# A fitted model's guesses for possibly hypothetical materials

[ML-r2SCAN+rVV10] Si3N4 (10−10) (α-silicon nitride structure)–Cu (001) interface (remark: this method failed a lab check): work of separation W_sep = 2.06 J/m^2
[ML-r2SCAN+rVV10] NbN (110) (rock salt structure)–Pt (111) interface (remark: this method failed a lab check): work of separation W_sep = 4.00 J/m^2
[ML-r2SCAN+rVV10] TiN (110) (rock salt structure)–Sb (0001) interface (remark: this method failed a lab check): work of separation W_sep = 1.30 J/m^2
[ML-r2SCAN+rVV10] YVO4 (110) (zircon structure)–Ir (111) interface (remark: this method failed a lab check): work of separation W_sep = 0.96 J/m^2
[ML-r2SCAN+rVV10] CaO (110) (rock salt structure)–TiN (001) interface (remark: this method failed a lab check): work of separation W_sep = 1.27 J/m^2
[ML-r2SCAN+rVV10] Ta3N5 (110) (pseudobrookite structure)–Ru (0001) interface (remark: this method failed a lab check): work of separation W_sep = 2.34 J/m^2
[ML-r2SCAN+rVV10] SrO (001) (rock salt structure)–Pt3Sn (111) interface (remark: this method failed a lab check): work of separation W_sep = 1.14 J/m^2
[ML-r2SCAN+rVV10] Li2O (110) (antifluorite structure)–Mg (0001) interface (remark: this method failed a lab check): work of separation W_sep = 0.80 J/m^2